Machine-learning estimates, not calculations

formula	symmetry	case	method	remark	result
monoclinic ZrO2	P21/c	B on Zr's site next to Ca on Zr's site	surrogate hybrid DFT (HSE06)	shallow levels aren't counted	(+/0) defect level above the top of the valence band 0.78 eV
CuAu-I ordered InGaAs2	P-4m2	W on In's site next to Zn on Ga's site, an ordered alloy	surrogate hybrid DFT (HSE06)	shallow levels aren't counted	(2+/+) defect level above the top of the valence band 0.31 eV
zinc-blende ZnS	F4̄3m, no. 216	nearest-neighbor Ge_Zn–Va_S pair	ML-estimated hybrid DFT (HSE06)	shallow levels aren't counted	(0/-) defect level above the top of the valence band 2.91 eV
cubic AlAs	-	nearest-neighbor Cl_As–Te_As pair	ML-hybrid DFT (HSE06)	shallow levels aren't counted	(3+/+) defect level above the top of the valence band 0.94 eV
C	Fd-3m	Al on C's site next to interstitial Ni	ML-estimated hybrid DFT (HSE06)	shallow levels aren't counted	(+/0) defect level above the top of the valence band 0.92 eV
β-Si3N4	P63/m	Be on Si's site next to Zr on Si's site	ML-hybrid DFT (HSE06)	shallow levels aren't counted	(0/-) defect level above the top of the valence band 0.87 eV
wurtzite ZnO	P6₃mc, no. 186	nearest-neighbor Beᵢ–Cuᵢ pair	ML-hybrid DFT (HSE06)	shallow levels aren't counted	(4+/3+) defect level above the top of the valence band 0.2 eV
monoclinic HfO₂	-	nearest-neighbor B_Hf–Ti_Hf pair	estimated hybrid DFT (HSE06)	shallow levels aren't counted	(-/2-) defect level above the top of the valence band 3.97 eV
antiferrodistortive TiSrO3	-	Hf substituting for Sr next to K substituting for Ti	estimated hybrid DFT (HSE06)	shallow levels aren't counted	(3+/+) defect level above the top of the valence band 0.78 eV
beta-Ga₂O₃	C2/m, no. 12	nearest-neighbor S_O–Oᵢ pair	estimated hybrid DFT (HSE06)	shallow levels aren't counted	(0/2-) defect level above the top of the valence band 3.34 eV
α-Ge	-	nearest-neighbor C_Ge–Pt_Ge pair	ML-estimated hybrid DFT (HSE06)	shallow levels aren't counted	(0/-) defect level above the top of the valence band 0.49 eV
rhombohedral perovskite LaAlO₃	-	nearest-neighbor Be_La–Re_Al pair	estimated hybrid DFT (HSE06)	shallow levels aren't counted	(2-/3-) defect level above the top of the valence band 5.11 eV
hafnon (HfSiO₄)	-	nearest-neighbor B_Si–Mg_Si pair	ML-estimated hybrid DFT (HSE06)	shallow levels aren't counted	(2+/+) defect level above the top of the valence band 0.34 eV
wurtzite AlN	-	nearest-neighbor La_Al–Zr_Al pair	ML-predicted hybrid DFT (HSE06)	shallow levels aren't counted	(+/0) defect level above the top of the valence band 4.43 eV
4H-SiC	-	nearest-neighbor Si_C–Clᵢ pair	ML-estimated hybrid DFT (HSE06)	shallow levels aren't counted	(3+/2+) defect level above the top of the valence band 0.35 eV
diamond cubic Si	Fd3̄m, no. 227	nearest-neighbor Pd_Si–Cuᵢ pair	estimated hybrid DFT (HSE06)	shallow levels aren't counted	(+/0) defect level above the top of the valence band 0.48 eV
zinc-blende Si₀.₅Ge₀.₅	-	defect pair of a B dopant on a Si site and a vanadium dopant on a Ge site, atomically ordered alloy	estimated hybrid DFT (HSE06)	shallow levels aren't counted	(0/2-) defect level above the top of the valence band 0.93 eV
2H-MoS2	P63/mmc	Na on Mo's site next to P on S's site	ML-predicted hybrid DFT (HSE06)	shallow levels aren't counted	(2-/3-) defect level above the top of the valence band 1.41 eV
rutile GeO2	P42/mnm	interstitial C next to interstitial H	ML-predicted hybrid DFT (HSE06)	shallow levels aren't counted	(+/-) defect level above the top of the valence band 3.67 eV
cubic BAs	-	nearest-neighbor Ti_B–Hᵢ pair	estimated hybrid DFT (HSE06)	shallow levels aren't counted	(0/-) defect level above the top of the valence band 1.77 eV
rutile TiO2	P42/mnm	interstitial Cl next to interstitial Ni	estimated hybrid DFT (HSE06)	shallow levels aren't counted	(+/0) defect level above the top of the valence band 2.72 eV
ZB GaAs	-	nearest-neighbor Ga_As–Cᵢ pair	ML-hybrid DFT (HSE06)	shallow levels aren't counted	(0/-) defect level above the top of the valence band 0.98 eV
alpha-SnO	-	nearest-neighbor P_Sn–Va_O pair	surrogate hybrid DFT (HSE06)	shallow levels aren't counted	(3+/+) defect level above the top of the valence band 0.13 eV
rutile SnO₂	P4₂/mnm, no. 136	nearest-neighbor La_Sn–Nb_Sn pair	estimated hybrid DFT (HSE06)	shallow levels aren't counted	(2+/+) defect level above the top of the valence band 0.03 eV